Estimates, from a fitted model

compound | ML-estimated elastic stiffness c_12 [GPa]
KSmI$_{4}$ 9